Approximate values from a learned model for known or invented materials (not simulated directly).

We ran ML-r²SCAN+rVV10 on C6H6ClAs [P21/c] and found that its distance to the next conduction band is 0.00 eV. We ran ML-r²SCAN+rVV10 on RbNbBr3Cl3 [R3m] and found that its distance to the next conduction band is 0.02 eV. We ran ML-r²SCAN on IrP2 [P1] and found that its distance to the next conduction band is 0.38 eV. We ran ML-r²SCAN+rVV10 on Cs4AsH [C2/c] and found that its distance to the next conduction band is 0.44 eV. When Bi3H21C8N4Cl3 [P-1] is calculated with ML-r²SCAN+rVV10, the distance to the next conduction band is 0.14 eV. When Cs2RbGaO3 [C2/m] is calculated with ML-r²SCAN, the distance to the next conduction band is 1.31 eV. When Hf2RhIrBi2 [Pm] is calculated with ML-r²SCAN, the distance to the next conduction band is 1.18 eV. When Ca4Hf3O10 [I4/mmm] is calculated with ML-r²SCAN, the distance to the next conduction band is 0.10 eV. We ran ML-r²SCAN on K3Mg3B4N11O30 [P-6c2] and found that its distance to the next conduction band is 0.00 eV. We ran ML-r²SCAN+rVV10 on NaGaBiH [P3m1] and found that its distance to the next conduction band is 1.84 eV. When SrCd2Se3 [Immm] is calculated with ML-r²SCAN+rVV10, the distance to the next conduction band is 1.37 eV. We ran ML-r²SCAN+rVV10 on GeI2 [C2/m] and found that its distance to the next conduction band is 0.43 eV. When NaScSi2O6 [C2/c] is calculated with ML-r²SCAN, the distance to the next conduction band is 0.04 eV. When LiTlTe [P4/nmm] is calculated with ML-r²SCAN+rVV10, the distance to the next conduction band is 0.49 eV. When CsNaPaCl6 [P-31c] is calculated with ML-r²SCAN+rVV10, the distance to the next conduction band is 0.00 eV. We ran ML-r²SCAN+rVV10 on Li2HfTeO6 [R3] and found that its distance to the next conduction band is 2.75 eV. We ran ML-r²SCAN+rVV10 on Al12SiTe20Ru [R-3m] and found that its distance to the next conduction band is 0.11 eV. We ran ML-r²SCAN on Pu2Hf4TeIrO12 [P1] and found that its distance to the next conduction band is 0.19 eV. When C15H13FN2S [P-1] is calculated with ML-r²SCAN+rVV10, the distance to the next conduction band is 0.07 eV. When Ag3NbTe2Se2 [Cmm2] is calculated with ML-r²SCAN+rVV10, the distance to the next conduction band is 0.18 eV. We ran ML-r²SCAN+rVV10 on BaSrMg3Ge3Te8 [R3] and found that its distance to the next conduction band is 0.20 eV. When K2CdGeSe2S2 [Fmm2] is calculated with ML-r²SCAN, the distance to the next conduction band is 1.44 eV. When SbSF3 [P212121] is calculated with ML-r²SCAN, the distance to the next conduction band is 0.03 eV. We ran ML-r²SCAN+rVV10 on GaGeAsTe [P3m1] and found that its distance to the next conduction band is 0.87 eV.